Q: What does ML-r2SCAN+rVV10 with HSE06 band edges give for Hf(0001)/LiNbO3(11−20)?
A: The n-type Schottky barrier is 0.7 eV.

Task: estimate the ML-r2SCAN+rVV10 with HSE06 band edges result for Ni(001)/CaTiO3(001).
Answer: n-type Schottky barrier 0.3 eV

Task: estimate the ML-r2SCAN+rVV10 with HSE06 band edges result for Ni(111)/BaF2(110).
Answer: n-type Schottky barrier 3.7 eV

Q: What does ML-r2SCAN+rVV10 with HSE06 band edges give for Pt(001)/YF3(001)?
A: The n-type Schottky barrier is 5.4 eV.

Q: What does ML-r2SCAN+rVV10 with HSE06 band edges give for Au(001)/TiO2-terminated BaTiO3(001)?
A: The n-type Schottky barrier is 0.4 eV.

Task: estimate the ML-r2SCAN+rVV10 with HSE06 band edges result for Pb(111)/AlF3(10−10).
Answer: n-type Schottky barrier 1.6 eV

Task: estimate the ML-r2SCAN+rVV10 with HSE06 band edges result for Tl(0001)/ZnF2(100).
Answer: n-type Schottky barrier 0.2 eV

Task: estimate the ML-r2SCAN+rVV10 with HSE06 band edges result for Zn(0001)/HfGeO4(112).
Answer: n-type Schottky barrier 2.7 eV

Q: What does ML-r2SCAN+rVV10 with HSE06 band edges give for Pb(001)/Li3PO4(110)?
A: The n-type Schottky barrier is 4.8 eV.

Q: What does ML-r2SCAN+rVV10 with HSE06 band edges give for Cu(001)/SrF2(110)?
A: The n-type Schottky barrier is 3.8 eV.

Q: What does ML-r2SCAN+rVV10 with HSE06 band edges give for CuAu(101)/tetragonal zirconia-type ZrO2(101)?
A: The n-type Schottky barrier is 1.8 eV.

Q: What does ML-r2SCAN+rVV10 with HSE06 band edges give for Al3Sc(111)/LaAlO3(10−14)?
A: The n-type Schottky barrier is 1.1 eV.

Task: estimate the ML-r2SCAN+rVV10 with HSE06 band edges result for W(110)/WO3(010).
Answer: n-type Schottky barrier -0.1 eV

Q: What does ML-r2SCAN+rVV10 with HSE06 band edges give for In(101) on MgGa2O4(001) (spinel structure)?
A: The n-type Schottky barrier is 1.1 eV.

Q: What does ML-r2SCAN+rVV10 with HSE06 band edges give for Ir(001)/Li2O(111)?
A: The n-type Schottky barrier is 4.4 eV.

Task: estimate the ML-r2SCAN+rVV10 with HSE06 band edges result for Ag(001) on Mg-ended KMgF3(001) (cubic perovskite structure).
Answer: n-type Schottky barrier 4.4 eV

Task: estimate the ML-r2SCAN+rVV10 with HSE06 band edges result for CoAl(110)/KCl(001).
Answer: n-type Schottky barrier 3.1 eV

Q: What does ML-r2SCAN+rVV10 with HSE06 band edges give for Bi(0001)/YPO4(100)?
A: The n-type Schottky barrier is 3.5 eV.

Task: estimate the ML-r2SCAN+rVV10 with HSE06 band edges result for TiAl(101) on Nb2O5(100) (B-type pentoxide structure).
Answer: n-type Schottky barrier 0.3 eV

Task: estimate the ML-r2SCAN+rVV10 with HSE06 band edges result for Cu(111)/Zr-terminated CaZrO3(010).
Answer: n-type Schottky barrier 2.3 eV

Task: estimate the ML-r2SCAN+rVV10 with HSE06 band edges result for Pt(001)/MgO(110).
Answer: n-type Schottky barrier 3.6 eV

Q: What does ML-r2SCAN+rVV10 with HSE06 band edges give for Cu3Au(111)/KBr(110)?
A: The n-type Schottky barrier is 2.5 eV.

Q: What does ML-r2SCAN+rVV10 with HSE06 band edges give for Cu3Au(111) on YVO4(110) (zircon structure)?
A: The n-type Schottky barrier is 0.4 eV.

Task: estimate the ML-r2SCAN+rVV10 with HSE06 band edges result for Ni(001)/CdF2(110).
Answer: n-type Schottky barrier 0.5 eV

Task: estimate the ML-r2SCAN+rVV10 with HSE06 band edges result for Ta(110)/Sr-terminated SrHfO3(101).
Answer: n-type Schottky barrier 1.2 eV

Q: What does ML-r2SCAN+rVV10 with HSE06 band edges give for Pd(001)/Li2O(111)?
A: The n-type Schottky barrier is 4.7 eV.

Task: estimate the ML-r2SCAN+rVV10 with HSE06 band edges result for Sn(100)/SnO2(101).
Answer: n-type Schottky barrier -0.2 eV

Q: What does ML-r2SCAN+rVV10 with HSE06 band edges give for Zn(0001)/diamond-type C(110)?
A: The n-type Schottky barrier is 4.0 eV.

Q: What does ML-r2SCAN+rVV10 with HSE06 band edges give for CoAl(110)/anatase-type TiO2(101)?
A: The n-type Schottky barrier is 0.1 eV.

Q: What does ML-r2SCAN+rVV10 with HSE06 band edges give for Rh(001)/YVO4(110)?
A: The n-type Schottky barrier is 0.7 eV.

Q: What does ML-r2SCAN+rVV10 with HSE06 band edges give for In(101) on Ga2O3(0001) (corundum structure)?
A: The n-type Schottky barrier is 1.3 eV.

Q: What does ML-r2SCAN+rVV10 with HSE06 band edges give for Pt3Sn(111)/Li-terminated LiAlO2(101)?
A: The n-type Schottky barrier is 3.3 eV.